Task: estimate the ML-DFT-r2SCAN result for intermetallic Sc2Ga2Al in I4122, no. 98.
Answer: product of resistivity and electron mean free path along the least favourable axis 20 ×10⁻¹⁶ Ω m²

Task: estimate the ML-DFT-r2SCAN result for Cu3AgZn4 in Pmmm.
Answer: product of resistivity and electron mean free path along the least favourable axis 9 ×10⁻¹⁶ Ω m²

Q: What does ML-DFT-r2SCAN give for intermetallic AlZnPd6Ru4 in Cmcm, no. 63?
A: The product of resistivity and electron mean free path along the least favourable axis is 22 ×10⁻¹⁶ Ω m².

Task: estimate the ML-DFT-r2SCAN result for TaIrRuPtRh in I-4m2, no. 119.
Answer: product of resistivity and electron mean free path along the least favourable axis 10 ×10⁻¹⁶ Ω m²

Q: What does ML-DFT-r2SCAN give for SrCaGaGe (strontium calcium gallium germanide) in Amm2, no. 38?
A: The product of resistivity and electron mean free path along the least favourable axis is 183 ×10⁻¹⁶ Ω m².

Task: estimate the ML-DFT-r2SCAN result for intermetallic Y3Rh3InSc2 in Amm2, no. 38.
Answer: product of resistivity and electron mean free path along the least favourable axis 33 ×10⁻¹⁶ Ω m²

Task: estimate the ML-r2SCAN+rVV10 result for intermetallic La3FeBi in P63/mmc, no. 194.
Answer: product of resistivity and electron mean free path along the least favourable axis 27 ×10⁻¹⁶ Ω m²

Task: estimate the ML-DFT-r2SCAN result for Ca3Sc4Cu2NiIr in P1, no. 1.
Answer: product of resistivity and electron mean free path along the least favourable axis 33 ×10⁻¹⁶ Ω m²

Q: What does ML-DFT-r2SCAN give for LiMn3Sb2 (lithium manganese antimonide) in P4/nmm, no. 129?
A: The product of resistivity and electron mean free path along the least favourable axis is 87 ×10⁻¹⁶ Ω m².

Q: What does ML-DFT-r2SCAN give for Y2Ge4Pt2Si in C2, no. 5?
A: The product of resistivity and electron mean free path along the least favourable axis is 37 ×10⁻¹⁶ Ω m².

Q: What does ML-DFT-r2SCAN give for Y5In2Si2 (yttrium indium silicide) in Cmce, no. 64?
A: The product of resistivity and electron mean free path along the least favourable axis is 45 ×10⁻¹⁶ Ω m².

Task: estimate the ML-DFT-r2SCAN result for CoCu2P4 (cobalt copper phosphide) in C2/m, no. 12.
Answer: product of resistivity and electron mean free path along the least favourable axis 26 ×10⁻¹⁶ Ω m²

Task: estimate the ML-DFT-r2SCAN result for Sc4Zn2Co2Sn8N5 in P21/m, no. 11.
Answer: product of resistivity and electron mean free path along the least favourable axis 217 ×10⁻¹⁶ Ω m²

Q: What does ML-DFT-r2SCAN give for intermetallic Ba4Ag3Ga2 in C2/m, no. 12?
A: The product of resistivity and electron mean free path along the least favourable axis is 56 ×10⁻¹⁶ Ω m².

Q: What does ML-DFT-r2SCAN give for In2Fe3Cu6Si9Pt6 in R3, no. 146?
A: The product of resistivity and electron mean free path along the least favourable axis is 55 ×10⁻¹⁶ Ω m².

Q: What does ML-DFT-r2SCAN give for intermetallic Zr2RhAl in Amm2, no. 38?
A: The product of resistivity and electron mean free path along the least favourable axis is 23 ×10⁻¹⁶ Ω m².

Task: estimate the ML-DFT-r2SCAN result for AlVFe in Cmcm.
Answer: product of resistivity and electron mean free path along the least favourable axis 40 ×10⁻¹⁶ Ω m²

Task: estimate the ML-DFT-r2SCAN result for intermetallic HfRh in Immm, no. 71.
Answer: product of resistivity and electron mean free path along the least favourable axis 37 ×10⁻¹⁶ Ω m²

Q: What does ML-DFT-r2SCAN give for Dy2Cu2Sn in Cmmm?
A: The product of resistivity and electron mean free path along the least favourable axis is 21 ×10⁻¹⁶ Ω m².

Q: What does ML-DFT-r2SCAN give for SrLaZnSi3 (strontium lanthanum zinc silicide) in Fmmm, no. 69?
A: The product of resistivity and electron mean free path along the least favourable axis is 45 ×10⁻¹⁶ Ω m².

Q: What does ML-DFT-r2SCAN give for intermetallic CaScCo2Ga2 in Cm, no. 8?
A: The product of resistivity and electron mean free path along the least favourable axis is 55 ×10⁻¹⁶ Ω m².

Q: What does ML-DFT-r2SCAN give for GdRuSi (gadolinium ruthenium silicide) in Pm, no. 6?
A: The product of resistivity and electron mean free path along the least favourable axis is 39 ×10⁻¹⁶ Ω m².

Task: estimate the ML-DFT-r2SCAN result for intermetallic ScZrIn3 in P21/c, no. 14.
Answer: product of resistivity and electron mean free path along the least favourable axis 37 ×10⁻¹⁶ Ω m²

Task: estimate the ML-DFT-r2SCAN result for intermetallic Mn11Pb8 in Pnma, no. 62.
Answer: product of resistivity and electron mean free path along the least favourable axis 48 ×10⁻¹⁶ Ω m²

Q: What does ML-DFT-r2SCAN give for Ba3La3Mn2Pt8W2 in C2/m, no. 12?
A: The product of resistivity and electron mean free path along the least favourable axis is 73 ×10⁻¹⁶ Ω m².

Task: estimate the ML-DFT-r2SCAN result for KBaMg2Si2 in P4mm.
Answer: product of resistivity and electron mean free path along the least favourable axis 184 ×10⁻¹⁶ Ω m²

Task: estimate the ML-DFT-r2SCAN result for Ba6GePd2Au in P63/mmc, no. 194.
Answer: product of resistivity and electron mean free path along the least favourable axis 62 ×10⁻¹⁶ Ω m²

Task: estimate the ML-DFT-r2SCAN result for intermetallic Hf2Ga in I4/mcm, no. 140.
Answer: product of resistivity and electron mean free path along the least favourable axis 17 ×10⁻¹⁶ Ω m²

Q: What does ML-DFT-r2SCAN give for Mo4CoB (molybdenum cobalt boride) in P4/mcc, no. 124?
A: The product of resistivity and electron mean free path along the least favourable axis is 16 ×10⁻¹⁶ Ω m².

Task: estimate the ML-DFT-r2SCAN result for Se11Rh4In9 in Cmmm, no. 65.
Answer: product of resistivity and electron mean free path along the least favourable axis 193 ×10⁻¹⁶ Ω m²

Task: estimate the ML-DFT-r2SCAN result for intermetallic LaSc4Ag5 in P4/mmm, no. 123.
Answer: product of resistivity and electron mean free path along the least favourable axis 27 ×10⁻¹⁶ Ω m²

Q: What does ML-DFT-r2SCAN give for CuMgAsS4 in Imma, no. 74?
A: The product of resistivity and electron mean free path along the least favourable axis is 135 ×10⁻¹⁶ Ω m².